Students should remember that CrPrS3 has an ML-estimated band gap of 0.81 eV.

This thesis concerns Ta2CrAu2 (P4/mbm), which has an ML-estimated lattice constant a of 2.530 Å.

Thanks — so Ga3CuSiSe5.95Te1.05 (P63) has an ML-estimated out-of-plane lattice constant of 9.98 ångströms, right?

A: N6Se has an ML-estimated bulk modulus of 29.9 gigapascals.

NaAl2F6 [P42nm] / ML-estimated lattice constant / 4.381 Å

The ML-estimated energy of formation of AgF4Pr takes the value -3.3 eV/atom.

PtS12Sb4Se4 datasheet
ML-estimated fundamental gap (typ.): 1.51 eV